# ML estimates for known or invented materials (not simulated directly)

Compound & Theory & Remark & Result \\
\hline
amorphous Si60Ca40 oxynitride with 35% N & ML-r²SCAN+rVV10 & a learned potential made the glass & energy of formation ΔE_f -2.49 eV atom⁻¹ \\
tetragonal PbF4(001) on a cubic RbAu(110) substrate & ML-r²SCAN+rVV10 & this method failed a lab check & interface separation energy 1.72 J/m2 \\